These calculated values have been blurred a little, so none is exact

At the approximate HSE06 level, a S atom occupying a Si site beside a N atom occupying a Si site in silicon shows a neutral binding energy of 2.32 eV.